Machine-learning estimates, not calculations

{"formula": "P6/mmm TiB2(0001) on I41/amd Sn(100)", "xc": "ML-estimated r²SCAN+rVV10", "ideal work of separation (W_sep) [J/m2]": 3.32}
{"formula": "P63/mcm Hf5Ge3(10-11) on R32 Ni3S2(21-31)", "xc": "ML-estimated r²SCAN+rVV10", "ideal work of separation (W_sep) [J/m2]": 3.28}
{"formula": "I-42d AgGaTe2(103)/P63/mmc CuScO2(10-10) interface", "xc": "ML-estimated r²SCAN+rVV10", "ideal work of separation (W_sep) [J/m2]": 0.64}
{"formula": "I41/amd Sn(100)/Cmcm SrSn(010) interface", "xc": "ML-estimated r²SCAN+rVV10", "ideal work of separation (W_sep) [J/m2]": 0.92}
{"formula": "P-3m1 Pr2O3(0001)/F-43m GaP(111)B interface", "xc": "ML-estimated r²SCAN+rVV10", "ideal work of separation (W_sep) [J/m2]": 1.17}
{"formula": "Cmce KO(111)/Fd-3m Ge(111) interface", "xc": "ML-estimated r²SCAN+rVV10", "ideal work of separation (W_sep) [J/m2]": 0.49}
{"formula": "Pnma Ni2Si(100)/P21/c TaON(100) interface", "xc": "ML-estimated r²SCAN+rVV10", "remark": "this method failed a lab check: work of separation", "ideal work of separation (W_sep) [J/m2]": 1.44}
{"formula": "R-3m KLaTe2(0001) on Fm-3m HfO2(111)", "xc": "ML-estimated r²SCAN+rVV10", "ideal work of separation (W_sep) [J/m2]": 0.25}
{"formula": "P-6m2 NbN(10-10)/I41/a CaZnF4(001) interface", "xc": "ML-estimated r²SCAN+rVV10", "remark": "this method failed a lab check: work of separation", "ideal work of separation (W_sep) [J/m2]": 0.71}
{"formula": "I-42d CuPN2(110)/P21/c Ba2TiO4(001) interface", "xc": "ML-estimated r²SCAN+rVV10", "ideal work of separation (W_sep) [J/m2]": 1.37}
{"formula": "Cmcm SnSe(010)/Fm-3m HfO2(111) interface", "xc": "ML-estimated r²SCAN+rVV10", "ideal work of separation (W_sep) [J/m2]": 0.43}
{"formula": "LaB6(111) (calcium hexaboride structure) covered by Ti(0001)", "xc": "ML-estimated r²SCAN+rVV10", "remark": "this method has passed no lab check, and failed one on pairs that react", "separation work [J/m2]": 3.51}
{"formula": "P-6m2 TaN(10-10) on C2/m AlNbO4(110)", "xc": "ML-estimated r²SCAN+rVV10", "remark": "this method failed a lab check: work of separation", "ideal work of separation (W_sep) [J/m2]": 0.76}
{"formula": "Cmc21 Ag2GeS3(100)/F-43m BeSe(111)A interface", "xc": "ML-estimated r²SCAN+rVV10", "ideal work of separation (W_sep) [J/m2]": 0.41}
{"formula": "P4/mmm MnPt(110) on P-3m1 PtSe2(0001)", "xc": "ML-estimated r²SCAN+rVV10", "ideal work of separation (W_sep) [J/m2]": 1.43}
{"formula": "P6/mmm TaB2(10-11)/F-43m AlAs(110) interface", "xc": "ML-estimated r²SCAN+rVV10", "remark": "this method failed a lab check: work of separation", "ideal work of separation (W_sep) [J/m2]": 1.43}